Sr2CdO3 [P-3m1], (10-12) surface, from the bulk band edges | ML-r2SCAN meta-GGA | E_vac − E_VBM: 4.33 eV
La₃FeZnS₇(101̄0) slab [P6₃], from the bulk band edges | ML-r2SCAN meta-GGA | E_vac − E_VBM: 5.45 eV
AgLiF₆(0001) slab [R3̄m], from the bulk band edges | ML-r2SCAN meta-GGA | E_vac − E_VBM: 10.08 eV
CsGaCr₂O₈(010) slab [C2/m], from the bulk band edges | ML-HSE06 hybrid DFT | E_vac − E_VBM: 9.27 eV
NbBS₄(112̄1) slab [P3̄], from the bulk band edges | ML-HSE06 hybrid DFT | E_vac − E_VBM: 6.32 eV
YAlSe₃(0001) slab [R3m], from the bulk band edges | ML-HSE06 hybrid DFT | E_vac − E_VBM: 6.07 eV
Lu(SO4)(OH) [P21/m], (001) surface, from the bulk band edges | ML-HSE06 hybrid DFT | E_vac − E_VBM: 8.81 eV
Ca₆PaTi₃AsO₁₇(010) slab [Pca2₁], from the bulk band edges | ML-HSE06 hybrid DFT | E_vac − E_VBM: 7.33 eV
FrLi2Ca6As5 [Imm2], (011) surface, from the bulk band edges | ML-r2SCAN+rVV10 | E_vac − E_VBM: 3.12 eV
Sn₂P₂Se₆(102) slab [P2₁/c], from the bulk band edges | ML-r2SCAN+rVV10 | E_vac − E_VBM: 5.52 eV
NaCuPuS₃(010) slab [Cmcm], from the bulk band edges | ML-r2SCAN meta-GGA | E_vac − E_VBM: 3.87 eV
Li₃AuH₆(010) slab [Pnma], from the bulk band edges | ML-HSE06 hybrid DFT | E_vac − E_VBM: 5.94 eV
Ba6Hf2Te5Se5 [P4/ncc], (001) surface, from the bulk band edges | ML-r2SCAN meta-GGA | E_vac − E_VBM: 4.66 eV
Fr2CeBr6 [P-3m1], (10-10) surface, from the bulk band edges | ML-r2SCAN+rVV10 | E_vac − E_VBM: 6.34 eV
ordered Mg₀.₅Zn₀.₅Se(112) slab [P4̄m2], from the bulk band edges | ML-HSE06 hybrid DFT | E_vac − E_VBM: 6.58 eV
MgGeN₂(101) slab [I4̄2d], from the bulk band edges | ML-r2SCAN meta-GGA | E_vac − E_VBM: 5.12 eV
AgY₃Se₅(110) slab [C2/m], from the bulk band edges | ML-HSE06 hybrid DFT | E_vac − E_VBM: 5.69 eV
Ti2VO5 [C2/c], (132) surface, from the bulk band edges | ML-r2SCAN+U | E_vac − E_VBM: 4.54 eV
RbBaPS₄(100) slab [Pnma], from the bulk band edges | ML-r2SCAN meta-GGA | E_vac − E_VBM: 4.81 eV
Mn₂SiO₄(101) slab [Pbam], from the bulk band edges | ML-HSE06 hybrid DFT | E_vac − E_VBM: 5.04 eV
MnSiO₄(010) slab [Cmmm], from the bulk band edges | ML-r2SCAN+U | E_vac − E_VBM: 8.08 eV
CsCuS₄(010) slab [P2₁2₁2₁], from the bulk band edges | ML-HSE06 hybrid DFT | E_vac − E_VBM: 5.14 eV
Cu2MoO4 [P-1], (-112) surface, from the bulk band edges | ML-r2SCAN meta-GGA | E_vac − E_VBM: 5.65 eV
MnLa₂MoO₆(011) slab [P2₁/c], from the bulk band edges | ML-r2SCAN+U | E_vac − E_VBM: 3.21 eV